ML-r2SCAN+rVV10, quasi-harmonic to first order gives In2GaBi2P (space group I4/m, no. 87) a mean linear thermal expansion at 300 K by r2SCAN of 10.4 10⁻⁶/K.

ML-DFT (r2SCAN) gives V2P21B6 (space group Fm-3m, no. 225) a mean linear thermal expansion at 300 K of 6.1 ppm/K.

ML-r2SCAN, quasi-harmonic to first order gives Nb3Cr3GaGe (space group Ia-3, no. 206) a mean linear thermal expansion at 300 K by r2SCAN of 9.1 10⁻⁶/K.

ML-r2SCAN, quasi-harmonic to first order predicts that C5H9N9O2S (space group P-1, no. 2) has a mean linear thermal expansion at 300 K by r2SCAN of 22.7 10⁻⁶/K.

ML-r2SCAN, quasi-harmonic to first order predicts that Hf8GeSn7 (space group C2/m, no. 12) has a mean linear thermal expansion at 300 K by r2SCAN of 9.8 10⁻⁶/K.

ML-r2SCAN+U gives Ca5SrO6 (space group P3c1, no. 158) a mean linear thermal expansion at 300 K of 12.2 ppm/K.

ML-r2SCAN, quasi-harmonic to first order predicts that Sc15Co2Pd3 (space group P1, no. 1) has a mean linear thermal expansion at 300 K by r2SCAN of 10.4 10⁻⁶/K.

ML-r2SCAN, quasi-harmonic to first order gives Pt3P (space group Pm-3m, no. 221) a mean linear thermal expansion at 300 K by r2SCAN of 12.2 10⁻⁶/K.